Read every value below as a machine-learned estimate of what the stated method would give, not as a calculation or measurement. Some random noise has been added.

Surrogate r2SCAN work of separation for the interface between Pt (001) and orthorhombic perovskite-structured SrHfO₃ (001) containing 7.4 atoms of Mn per square nanometre (remark: not checked against measurements): 1.5 J m-2.
Estimated relaxed film-substrate work of separation for Ti-terminated aluminium diboride-structured TiB₂ (0001) coated with Bi (0001), with S at an areal density of 9.5 nm^-2 at the boundary (remark: this method has passed no lab check, and failed one on pairs that react) (surrogate r2SCAN+rVV10): about 0.7 J m-2.
Result for In (101)/ZrO₂ (101) (tetragonal zirconia type) with N at a dose of 7.0e14 cm^-2 between film and substrate (remark: not checked against measurements), surrogate r2SCAN level, relaxed work of adhesion: 0.2 J m-2.
Going by surrogate r2SCAN+rVV10, the work of adhesion (energy per area to part the interface into relaxed surfaces, leaving the impurity where the energy is lower) for In (101) on rock salt-structured LiF (110) with Mn at an areal density of 9.7 nm^-2 where the two meet (remark: this method failed a lab check: a work of adhesion's change between two substrates) should be 0.7 J m-2.
The surrogate r2SCAN+rVV10 number for the relaxed work of adhesion of the Al (111)/B-terminated aluminium diboride-structured ZrB₂ (0001) stack with 1/4 ML of N between the layers (remark: this method has passed no lab check, and failed one on pairs that react) is 3.03 J m-2.
Checked the surrogate r2SCAN+rVV10 relaxed adhesion energy (work per area to split the interface, minimized over which surface keeps the impurity) for TiAl (101) on ZrO₂ (210) (polar orthorhombic hafnia type) with Cl impurities at 6.0e14 cm⁻² trapped beneath the film (remark: this method failed a lab check: a work of adhesion's change between two substrates) and got 0.40 J m-2.
At the surrogate r2SCAN level, the relaxed separation energy per unit area for the interface between Cd (0001) and molybdenum disilicide-structured MoSi₂ (110) containing C impurities at 7.6e14 cm⁻² (remark: not checked against measurements) is 1.0 J m-2.
Going by surrogate r2SCAN+rVV10, the film-substrate work of separation (including relaxation, with the impurity remaining on the surface where it is more stable) for HfO₂ (1̄11) (baddeleyite type) coated with Rh (001), with 6.9 atoms/nm² of Zr at the boundary (remark: this method failed a lab check: a work of adhesion's change between two substrates) should be about 1.75 J m-2.
The surrogate r2SCAN+rVV10 prediction for the work of adhesion (energy per area to part the interface into relaxed surfaces, leaving the impurity where the energy is lower) of the Ir (001)/rock salt-structured NaF (001) junction incorporating 6.4e14 atoms/cm² of Zr (remark: this method failed a lab check: a work of adhesion's change between two substrates) is 1.1 J m-2.
For reference, the surrogate r2SCAN+rVV10 interfacial work of separation for NiAl (110) bonded to olivine-structured BeAl₂O₄ (100) with Cr at a dose of 3.1e14 cm^-2 in between (remark: this method failed a lab check: a work of adhesion's change between two substrates) is 2.2 J m-2.
Note on tugarinovite-structured MoO₂ (100) covered first with H at 12.8 atoms per nm² and then with Ag (001) (remark: this method has passed no lab check, and failed one on pairs that react): separation energy per unit area (after relaxation, impurity kept on the side that minimizes the energy) with surrogate r2SCAN+rVV10 is 1.3 J m-2.
Surrogate r2SCAN+rVV10 | calcium hexaboride-structured LaB₆ (111) covered first with 9.4 H atoms per square nanometre and then with K (110) (remark: this method has passed no lab check, and failed one on pairs that react) | work of separation (relaxed, with the impurity staying on whichever surface gives the lower energy) | 1.08 J m-2
For La (111) bonded to anti-rutile-structured Ti₂N (101) with 1.1e15 N atoms per square centimetre in between (remark: not checked against measurements), the surrogate r2SCAN relaxed work of separation is 2.66 J m-2.
Going by surrogate r2SCAN, the relaxed film-substrate work of separation for Al (111) in contact with rock salt-structured LiF (001) across an interface containing F at 13.8 atoms per nm² (remark: not checked against measurements) should be 0.2 J m-2.
Using surrogate r2SCAN, we find that the impurity-modified work of separation for the Ir (001)/TiO2-terminated cubic perovskite-structured BaTiO₃ (001) boundary decorated with 7.9 atoms of H per square nanometre (remark: not checked against measurements) is 0.2 J m-2.
